ML-r2SCAN+rVV10 predicts that melt-quenched amorphous PAlON (28 at.% P, 7.4 at.% Al, 31.7 at.% O and 32.9 at.% N) (remark: a learned potential made the glass) has a Young's modulus of 138 GPa.
ML-r2SCAN+rVV10 gives amorphous Ta50La26P20Ca4 oxide (remark: a learned potential made the glass) a Young's modulus of 73 GPa.
ML-r2SCAN+rVV10 predicts that melt-quenched amorphous TaAlON (20.1 at.% Ta, 12.9 at.% Al, 61.6 at.% O and 5.4 at.% N) (remark: a learned potential made the glass) has a Young's modulus of 114 GPa.
ML-DFT-r2SCAN gives a-Fe–Nb–Co–B (70 at.% Fe, 10 at.% Nb, 9 at.% Co and 11 at.% B) (remark: a learned potential made the glass; the modulus is about 15% above a fully relaxed glass's) a Young's modulus of 154 GPa.
ML-r2SCAN+rVV10 predicts that melt-quenched amorphous Hf–Pt–C–H (28 at.% Hf, 8 at.% Pt, 47 at.% C and 17 at.% H, 1.893 g/cc) (remark: a learned potential made the glass) has a Young's modulus of 132 GPa.
ML-r2SCAN+rVV10 predicts that melt-quenched amorphous In-Ga-Zn-O (cation ratio In:Ga:Zn = 65:20:15) (remark: a learned potential made the glass) has a Young's modulus of 107 GPa.
ML-DFT-r2SCAN gives a-Zn–Ge (64 at.% Zn and 36 at.% Ge) (remark: a learned potential made the glass; the modulus is about 15% above a fully relaxed glass's) a Young's modulus of 60 GPa.
ML-r2SCAN+rVV10 predicts that amorphous Al70La20Hf10 oxynitride with 70% N (remark: a learned potential made the glass) has a Young's modulus of 153 GPa.